# ML estimates for known or invented materials (not simulated directly)

Q: What does ML-r²SCAN give for BeAlCo2Ge7Bi2 in P4/mbm?
A: The bulk modulus is 84 GPa.